A fitted model's guesses for possibly hypothetical materials (not calculations)

With ML-DFT-r2SCAN, we obtain for Ti3Sc2La4Se15 [Fmm2, orthorhombic] an estimated band gap of 0.50 eV. With ML-r²SCAN+U, we obtain for SrSbMn2O6 [Cm, monoclinic] an energy of formation of -2.19 eV per atom. With ML-r²SCAN+rVV10 with HSE06 band edges, we obtain for Al vacancy in AlGa2P3 [Cc] (in the growth that favours it most) (remark: further charges may be stable) a formation energy with Fermi level in mid gap of 3.37 eV. With ML-DFT-r2SCAN, we obtain for PbIn3Zn8Ti4 [Pm-3m, cubic] a bulk modulus of 100 GPa. With ML-DFT-r2SCAN, we obtain for the (20-1) face of Ra(AtO3)2·H2O [C2/c, monoclinic] an ionization potential of 6.46 eV. Calculations on the I4/mcm Nb5Si3(110)/Pnma LaBO3(011) interface with ML-r²SCAN+rVV10 with HSE06 band edges (remark: this method failed a lab check) yield an electron barrier of 1.96 eV. Calculations on NaLi11As4 [Pm-3m] with ML-r²SCAN+rVV10, quasi-harmonic to first order yield a mean linear thermal expansion at 300 K by r2SCAN of 32.1 10⁻⁶/K. With ML-HSE06 with spin–orbit coupling, we obtain for GaAs/In0.25Ga0.75P on GaAs0.1875P0.8125(001) (remark: this method failed a lab check) a hole barrier from the first layer into the second of 0.59 eV. With ML-r²SCAN+rVV10, we obtain for Ga2MgTe4 [P-42m, tetragonal] a mean lattice thermal conductivity with one isotope of each element at 300 K by the Boltzmann equation in r2SCAN of 5.9 W/(m K). With ML-RPBE, we obtain for the (10-14) face of NbScC2 [R-3m, rhombohedral] an adsorption energy of OH by RPBE of -0.20 eV. With ML-r²SCAN+rVV10 with HSE06 band edges, we obtain for the Td-MoTe2/ML WSi2N4 contact (remark: this method failed a lab check) an electron barrier of 1.68 eV. With ML-DFT-r2SCAN, we obtain for the FePt3/CdSe(0001) contact an interface energy of 1.22 J/m².